Estimates for ideal, clean interfaces

- FeAl3Si2(110) covered by TaB2(10-11): surrogate r2SCAN+rVV10 work of separation 2.63 J/m²